# Predictions of a model fitted to DFT for materials that may not exist (not first-principles results)

[ML-r²SCAN+rVV10] Al₂GeSe (space group I4̄2d): isotopically pure average lattice thermal conductivity at room temperature (r2SCAN, BTE) = 24.1 W/mK
[ML-r²SCAN+rVV10] HgZnSe2 (space group P-4m2), at 300 K: lattice thermal conductivity κl in the absence of isotopic disorder = 1.24 W/mK
[ML-DFT (r2SCAN)] SrSb2O4 (space group Cmcm), at 300 K: lattice thermal conductivity κl in the absence of isotopic disorder = 2.74 W/mK
[ML-r²SCAN+U] MnAl6CrF24 (space group R-3), at 300 K: lattice thermal conductivity κl in the absence of isotopic disorder = 6.1 W/mK
[ML-r²SCAN+rVV10] Pr₆Sm₄Br₁₅N₅ (space group Pnma), at T = 300 K: lattice thermal conductivity κl in the absence of isotopic disorder = 0.62 W/mK
[ML-DFT (r2SCAN)] ZnW₆O₁₂ (space group R3), temperature: 300: isotopically pure average lattice thermal conductivity at room temperature (r2SCAN, BTE) = 8.5 W/mK
[ML-r²SCAN+U] Na3Mn4PdF15 (space group Cm), at 300 K: lattice thermal conductivity κl in the absence of isotopic disorder = 1.29 W/mK
[ML-DFT (r2SCAN)] BaThGa₄H₂Se₈ (space group Pmn2₁), temperature: 300: isotopically pure average lattice thermal conductivity at room temperature (r2SCAN, BTE) = 0.87 W/mK
[ML-r²SCAN+rVV10] AuSe₆Cl₂ (space group P1̄), at T = 300 K: lattice thermal conductivity κl in the absence of isotopic disorder = 1.00 W/mK
[ML-DFT (r2SCAN)] Hf₃O₃N₂ (space group Cmcm), at T = 300 K: lattice thermal conductivity κl in the absence of isotopic disorder = 15.8 W/mK
[ML-DFT (r2SCAN)] C₁₂H₂₀N₆O₂ (space group P1̄), at T = 300 K: lattice thermal conductivity κl in the absence of isotopic disorder = 1.81 W/mK
[ML-DFT (r2SCAN)] Ge₁₆PF₃₁ (space group P1), at T = 300 K: lattice thermal conductivity κl in the absence of isotopic disorder = 0.57 W/mK
[ML-r²SCAN+rVV10] Al3Ag9As4Se15 (space group P2/m), at 300 K: lattice thermal conductivity κl in the absence of isotopic disorder = 0.35 W/mK
[ML-DFT (r2SCAN)] CdSe (space group P3₂21): isotopically pure average lattice thermal conductivity at room temperature (r2SCAN, BTE) = 0.75 W/mK
[ML-DFT (r2SCAN)] Gd₃GaO₆ (space group Cmc2₁), at T = 300 K: lattice thermal conductivity κl in the absence of isotopic disorder = 5.2 W/mK
[ML-r²SCAN+U] Mg2FeO3 (space group Cm), at 300 K: lattice thermal conductivity κl in the absence of isotopic disorder = 16.9 W/mK
[ML-DFT (r2SCAN)] Ba₂MgGa₂P₄ (space group C2/m), at T = 300 K: lattice thermal conductivity κl in the absence of isotopic disorder = 1.79 W/mK
[ML-DFT (r2SCAN)] SrAl₂TiO₆ (space group Pbam), at T = 300 K: lattice thermal conductivity κl in the absence of isotopic disorder = 6.6 W/mK
[ML-DFT (r2SCAN)] Al2Zn3Ga6CuO16 (space group P-1), at 300 K: lattice thermal conductivity κl in the absence of isotopic disorder = 14.0 W/mK
[ML-r²SCAN+rVV10] NaScTe₂ (space group R3̄m): isotopically pure average lattice thermal conductivity at room temperature (r2SCAN, BTE) = 3.07 W/mK
[ML-DFT (r2SCAN)] SrAl₂O₄ (space group P2₁), at T = 300 K: lattice thermal conductivity κl in the absence of isotopic disorder = 2.85 W/mK
[ML-DFT (r2SCAN)] Tl₂HgTe₂ (space group Pbam), at T = 300 K: lattice thermal conductivity κl in the absence of isotopic disorder = 0.297 W/mK
[ML-DFT (r2SCAN)] Rb₃AsS₃ (space group P2₁3), at T = 300 K: lattice thermal conductivity κl in the absence of isotopic disorder = 0.33 W/mK
[ML-DFT (r2SCAN)] ZnH2P2O7 (space group C2/c), at 300 K: lattice thermal conductivity κl in the absence of isotopic disorder = 2.99 W/mK
[ML-DFT (r2SCAN)] AgAlO2 (space group R-3m), at 300 K: lattice thermal conductivity κl in the absence of isotopic disorder = 46 W/mK
[ML-DFT (r2SCAN)] AgLiTe (space group P4/nmm): isotopically pure average lattice thermal conductivity at room temperature (r2SCAN, BTE) = 0.82 W/mK
[ML-r²SCAN+rVV10] Ge₃Se₂S (space group P3m1), at T = 300 K: lattice thermal conductivity κl in the absence of isotopic disorder = 3.13 W/mK
[ML-DFT (r2SCAN)] Ca3MgO4 (space group Pm-3m), temperature: 300: isotopically pure average lattice thermal conductivity at room temperature (r2SCAN, BTE) = 8.2 W/mK
[ML-r²SCAN+U] LaFe₂LuO₆ (space group R3), at T = 300 K: lattice thermal conductivity κl in the absence of isotopic disorder = 3.6 W/mK
[ML-r²SCAN+rVV10] CsRbCdGeTe₄ (space group Fdd2), temperature: 300: isotopically pure average lattice thermal conductivity at room temperature (r2SCAN, BTE) = 0.271 W/mK
[ML-r²SCAN+U+rVV10] V₃NiI₆Cl₂ (space group P1̄), at T = 300 K: lattice thermal conductivity κl in the absence of isotopic disorder = 2.42 W/mK
[ML-DFT (r2SCAN)] Na₃YIn₂S₆ (space group P3̄m1): isotopically pure average lattice thermal conductivity at room temperature (r2SCAN, BTE) = 2.44 W/mK